At the ML-r2SCAN with HSE06 band edges level, the interface between Os and 6H-SiC (0001) (remark: this method failed a lab check) shows a Schottky barrier height for holes of 1.29 eV.

At the ML-r2SCAN with HSE06 band edges level, the interface between Co$_{2}$Si and ZnO (000$\bar{1}$) (remark: this method failed a lab check) shows a Schottky barrier height for holes of 2.58 eV.

At the ML-r2SCAN with HSE06 band edges level, the interface between VN and diamond (111) (remark: this method failed a lab check) shows a Schottky barrier height for holes of 0.98 eV.

At the ML-r2SCAN with HSE06 band edges level, the interface between ErAu$_{2}$ and AlGaAs$_{2}$ (110) (remark: this method failed a lab check; 4f levels left out) shows a Schottky barrier height for holes of 0.88 eV.

According to ML-r2SCAN with HSE06 band edges, the interface between PtAl$_{2}$ and diamond (001) (remark: this method failed a lab check) has a Schottky barrier height for holes of 0.71 eV.

According to ML-r2SCAN with HSE06 band edges, the interface between AuCu$_{3}$ and BeTe (001) (remark: this method failed a lab check) has a Schottky barrier height for holes of 0.57 eV.

At the ML-r2SCAN with HSE06 band edges level, the interface between ScRe$_{2}$ and InP (110) (remark: this method failed a lab check) shows a Schottky barrier height for holes of 1.15 eV.

According to ML-r2SCAN with HSE06 band edges, the interface between RhO$_{2}$ and InGaP$_{2}$ (001) (remark: this method failed a lab check) has a Schottky barrier height for holes of 0.67 eV.